Output of a DFT surrogate for known or invented materials (not calculations)

We ran ML-r²SCAN on V3Ir on amorphous Al2O3 (remark: a learned potential made the glass; this method failed a lab check) and found that its effective work function (EWF) is 4.11 eV.